Estimates for ideal, clean interfaces

{"compound": "tetragonal Hf2Si(001) on top of tetragonal NbAs(101)", "method": "surrogate r2SCAN+rVV10", "work of separation [J/m²]": 3.79}
{"compound": "I4/mcm Nb5Ge3(211) on C2/m NbSb2(20-1)", "method": "surrogate r2SCAN+rVV10", "work of separation [J/m²]": 2.43}
{"compound": "orthorhombic CuTe(001) on top of trigonal Te(10-10)", "method": "surrogate r2SCAN+rVV10", "remark": "this method failed a lab check: work of separation", "work of separation [J/m²]": 0.26}
{"compound": "R-3c Ga2O3(10-11) on R-3m CdCN2(01-12)", "method": "surrogate r2SCAN+rVV10", "work of separation [J/m²]": 1.06}
{"compound": "I-42d CuGaSe2(101) on R-3m Sr2NBr(0001)", "method": "surrogate r2SCAN+rVV10", "work of separation [J/m²]": 0.4}
{"compound": "thortveitite-type In2Si2O7(010) on top of cubic RbBr(100)", "method": "surrogate r2SCAN+rVV10", "work of separation [J/m²]": 0.8}
{"compound": "R-3c LaAlO3(10-14) on Ama2 Sr2SnS4(100)", "method": "surrogate r2SCAN+rVV10", "work of separation [J/m²]": 0.65}
{"compound": "rhombohedral Ti2O3(0001) on top of cubic Ge(111)", "method": "surrogate r2SCAN+rVV10", "remark": "this method failed a lab check: work of separation", "work of separation [J/m²]": 1.28}
{"compound": "Mo-terminated SrMoO3(001)–Ni(001) interface", "method": "surrogate r2SCAN+rVV10", "remark": "this method has passed no lab check, and failed one on pairs that react", "work of separation [J/m²]": 2.75}
{"compound": "cubic ScSb(100) on top of rhombohedral CuInO2(11-20)", "method": "surrogate r2SCAN+rVV10", "remark": "this method failed a lab check: work of separation", "work of separation [J/m²]": 1.4}
{"compound": "α-Pt2Si(112) on top of CsCl-type LiTl(100)", "method": "surrogate r2SCAN+rVV10", "work of separation [J/m²]": 2.41}
{"compound": "A-type Nd2O3(0001) on top of rhombohedral MgPSe3(0001)", "method": "surrogate r2SCAN+rVV10", "work of separation [J/m²]": 0.37}
{"compound": "MAX-phase Ti2GaN(0001) on top of α-BaCu2S2(101)", "method": "surrogate r2SCAN+rVV10", "remark": "this method failed a lab check: work of separation", "work of separation [J/m²]": 3.08}
{"compound": "cubic Cu3Au(100) on top of cubic ZrOS(100)", "method": "surrogate r2SCAN+rVV10", "remark": "this method failed a lab check: work of separation", "work of separation [J/m²]": 1.85}
{"compound": "trigonal Ti3O(10-10) on top of tetragonal Hf2Ge(112)", "method": "surrogate r2SCAN+rVV10", "work of separation [J/m²]": 3.8}
{"compound": "orthorhombic LaYO3(001) on top of cubic CdS(110)", "method": "surrogate r2SCAN+rVV10", "work of separation [J/m²]": 1.02}